| Compound | Space group | Functional | Remark | Result |
|---|---|---|---|---|
| trigonal SnSe2 (0001)/trigonal TiS2 (0001) interface | - | ML-r2SCAN+rVV10 | this method failed a lab check | work of separation per unit area 0.3 J/m^2 |
| amorphous Mn91Ca9 oxide | - | ML-r2SCAN with HSE06's shift | a learned potential made the glass; this method failed a lab check | estimated Tauc gap 3.6 eV |
| film of WSc on a-HfSiO4 | - | ML-r2SCAN meta-GGA | a learned potential made the glass; this method failed a lab check | gate electrode EWF 3.7 eV |
| YIr4BrO7 | #9 | ML-r2SCAN meta-GGA | without LO-TO splitting | highest optical phonon frequency at Γ 689 1/cm |